Estimates, from a fitted model

# ML-estimated melting point [kelvins]; ML-estimated energy of formation [eV/atom]; ML-estimated Young's modulus [GPa]
Cu10Fe2P4S13: 1061 -0.38 76
Cs2Ti: 553 0.18 6.8
Rb3TbCl6: 1073 -2.4 19.8
Li2HfO3: 2058 -3.1 169
BaI3: 877 -1.7 22.8
ordered Cs1.5Rb1.5ErBr6: 1014 -2.1 16.0
Sn3Sb2Se2: 820 -0.26 45.0
CeO3: 1712 -2.9 144
SrSm2SiO6: 2146 -3.6 166
Tm3Bi2: 2045 -0.9 84
Ca0.31Sr0.69F2 [Fm-3m]: 1602 -4.2 91
In2S7: 854 -0.46 37.2
Li5C2: 949 -0.08 58
RbTmAl2Se2S3: 1350 -1.7 44.3
GaSn3: 495 -0.06 50.1
Ge0.95Si0.05O2: 1346 -2.0 96
LiH3S2: 452 -0.54 17.2
PdTe2Cl6: 530 -0.57 21.4
SbAu: 720 -0.05 52
Mn3Si7: 1463 -0.25 289
Na4CdP2 [R-3m, no. 166]: 1036 -0.45 33.6
TbZr6Sn6: 1956 -0.71 156
CaMg: 990 -0.11 37.0
Sr2InGaO5 [Imma, no. 74]: 1907 -2.6 136